Properties predicted by machine learning for known or invented materials (not calculations)

crystal, method, remark, "effective gate work function φ_m,eff [eV]"
a-Al2O3/largely disordered LaZr interface, ML-r²SCAN, a learned potential made the glass; this method failed a lab check, 3.33